amorphous Si70Ti20Li10 oxide
functional: ML-r2SCAN+rVV10
remark: a learned potential made the glass
Young's modulus: 65 GPa

a-C76Si16B8 (mass density 2.921 g cm⁻³)
functional: ML-r2SCAN+rVV10
remark: a learned potential made the glass
Young's modulus: 393 GPa